The following values are all machine-learning estimates of the named functional's results, rather than calculations or measurements. Some random noise has been added.

The value we adopt for the ML-r2SCAN dopant segregation energy (positive if the dopant prefers the semiconductor interior to every interface site) of Au (fcc) on Ge(001) with substitutional Sb on the Ge site at the interface (remark: an idealized interface) is -1.1 eV.
With the ML-r2SCAN functional, the bulk-to-interface transfer energy (dopant energy at the best interface site minus that in the semiconductor) for substitutional Sn placed at the Sr-on-Si(110) interface (remark: an idealized interface) works out to -1.1 eV.
We consider the first-neighbour pair formed by the Sr-on-Zn substitution and interstitial O in ZnS (F-43m), for which the ML-HSE06 neutral-state binding energy is 1.51 eV.
Note on substitutional S located at the Ge(001)/Yb3Si5 (AlB2 type with ordered vacancies) boundary (remark: an idealized interface): dopant segregation energy with ML-r2SCAN is about -2.5 eV.
ML-HSE06 | Si containing Au at an interstitial site attached to the Zn3V cluster (remark: all defects neutral) | interstitial-to-cluster binding energy | about 4.2 eV
In this work, the relaxed interfacial work of separation for Ta-ended CuAl2-type Ta2B(001) coated with Y(0001), with 1.42 ML of H at the boundary (remark: this method has passed no lab check, and failed one on pairs that react) at the ML-r2SCAN+rVV10 level is about 2.5 J/m².
The binding energy (neutral pair relative to its separate neutral parts, positive if bound) obtained with ML-HSE06 for the Na_i defect paired with the Sc-on-Zn substitution at nearest-neighbour distance in ZnTe is 0.6 eV.
The neutral-state binding energy obtained with ML-HSE06 for a single Ta atom replacing Mo paired with an extra Pd atom on the monolayer at nearest-neighbour distance in monolayer MoS2 is about 1.81 eV.
Property: segregation energy (minimum dopant energy over interface sites minus its energy within the semiconductor); system: the Pd (fcc)/Si(110) interface with one Nb atom in an interstitial position (remark: an idealized interface); ML-r2SCAN value: -2.3 eV.
In the case of a complex of a single Hf atom replacing Ge and the Na_i defect at nearest-neighbour separation in germanium (remark: all defects neutral), the defect-defect binding energy from ML-HSE06 is 0.59 eV.
Note on Pd(001) on rutile-type RuO2(101) with 5.5 atoms/nm² of H where the two meet (remark: this method has passed no lab check, and failed one on pairs that react): relaxed work of adhesion with ML-r2SCAN+rVV10 is 1.84 J/m².
With exchange and correlation described by ML-r2SCAN, the interface segregation energy (lowest-energy interface site minus semiconductor bulk site) for the C-on-Si substitution at the interface that Si(110) forms with PtSn (relaxed from COD 1539840) (remark: an idealized interface) is -1.2 eV.
The ML-HSE06 number for the pair binding energy of a complex of a single W atom replacing Ge and Zr at a site normally held by Ge at nearest-neighbour separation in SiGe (F-43m) (remark: all defects neutral) is 0.53 eV.
Turning to a defect pair in wurtzite AlN with an extra C atom between lattice sites next to one Cl atom in an interstitial position (remark: all defects neutral), the ML-HSE06 defect-defect binding energy amounts to 2.66 eV.
ML-r2SCAN puts the segregation energy (best interface site versus semiconductor bulk, negative values favour pile-up) for B on a host lattice site at the Ge(110) face beneath a layer of VGe2 (CrSi2 type) (remark: an idealized interface) at -0.1 eV.
The entry for the As_O substitutional defect as a nearest neighbour of a single Na interstitial in litharge-type SnO records the ML-HSE06 neutral-state binding energy as 1.5 eV.
